Na2NbTe2 (P-3m1) was studied in ML-HSE06+D3, where its estimated smallest direct gap equals 1.24 eV. Within ML-HSE06 hybrid DFT, Rb3La(AsO4)2 (Cmmm) is found to have an estimated smallest direct gap of 5.79 eV. Ge11H11Sb5O5 (P-1) was studied in ML-HSE06 hybrid DFT, where its estimated smallest direct gap equals 1.61 eV. In2MoS4 (P4/nnc) was studied in ML-HSE06 hybrid DFT, where its estimated smallest direct gap equals 1.06 eV. Sc2Te3 (Fddd) was studied in ML-r2SCAN+rVV10, where its estimated smallest direct gap equals 0.33 eV. Within ML-HSE06 hybrid DFT, BaPtCl4 (I4/mcm) is found to have an estimated smallest direct gap of 3.36 eV. Ba3LaSe5 (P21) was studied in ML-HSE06 hybrid DFT, where its estimated smallest direct gap equals 1.63 eV. Within ML-HSE06 hybrid DFT, Ba2Mg(CO3)3 (P31c) is found to have an estimated smallest direct gap of 6.65 eV. Within ML-r2SCAN meta-GGA, K2YbBe2F8 (R-3m) is found to have an estimated smallest direct gap of 0.60 eV. KLu2Al2TlCl14 (P-1) was studied in ML-r2SCAN+rVV10, where its estimated smallest direct gap equals 5.32 eV. Within ML-r2SCAN+rVV10, ZnCdIn2Te5 (P21/c) is found to have an estimated smallest direct gap of 1.19 eV. K2RbCrH6 (P-3m1) was studied in ML-HSE06 hybrid DFT, where its estimated smallest direct gap equals 4.66 eV. Within ML-r2SCAN meta-GGA, BaTc2O8 (P-3m1) is found to have an estimated smallest direct gap of 3.74 eV. La2Te3 (P-1) was studied in ML-HSE06 hybrid DFT, where its estimated smallest direct gap equals 1.76 eV. Within ML-HSE06 hybrid DFT, SrCuSeF (R3) is found to have an estimated smallest direct gap of 2.43 eV. Sr11AlSb9 (Iba2) was studied in ML-HSE06 hybrid DFT, where its estimated smallest direct gap equals 1.55 eV. FrRuCl6 (R-3m) was studied in ML-HSE06 hybrid DFT, where its estimated smallest direct gap equals 1.75 eV. Within ML-HSE06 hybrid DFT, KBrF4 (I4/mcm) is found to have an estimated smallest direct gap of 5.24 eV. Mg2Cd3Ga6Te8S12 (P1) was studied in ML-r2SCAN+rVV10, where its estimated smallest direct gap equals 1.29 eV. Within ML-r2SCAN+U, Sr16Cu7MoO28 (P1) is found to have an estimated smallest direct gap of 0.67 eV. Within ML-HSE06 hybrid DFT, C14H8I5O3SbS (P-1) is found to have an estimated smallest direct gap of 2.69 eV. C6H10Br2P4 (P21/c) was studied in ML-HSE06 hybrid DFT, where its estimated smallest direct gap equals 3.69 eV. Within ML-HSE06 hybrid DFT, Pa2VO6 (Pnnm) is found to have an estimated smallest direct gap of 1.86 eV. ScZrTaN4 (Pbca) was studied in ML-r2SCAN meta-GGA, where its estimated smallest direct gap equals 0.77 eV. LaSi3As5 (P21) was studied in ML-r2SCAN+rVV10, where its estimated smallest direct gap equals 0.76 eV. LiNaPrNbO5 (P-1) was studied in ML-r2SCAN meta-GGA (remark: 4f levels left out), where its estimated smallest direct gap equals 4.19 eV. Within ML-r2SCAN+rVV10, Cs3ThTe2Cl6 (P21/c) is found to have an estimated smallest direct gap of 1.54 eV. Within ML-r2SCAN meta-GGA, SrZnB2SO4 (P6222) is found to have an estimated smallest direct gap of 4.06 eV. CsSr3HfTa2O9(LaO3) (P4bm) was studied in ML-HSE06 hybrid DFT, where its estimated smallest direct gap equals 4.10 eV. Lu3In3Cl2O8 (C2/c) was studied in ML-HSE06 hybrid DFT, where its estimated smallest direct gap equals 3.72 eV. Within ML-HSE06 hybrid DFT, NaGd(CO3)2 (Pmc21) is found to have an estimated smallest direct gap of 6.45 eV. Within ML-r2SCAN+U, MnP4O12 (Pbcn) is found to have an estimated smallest direct gap of 1.72 eV.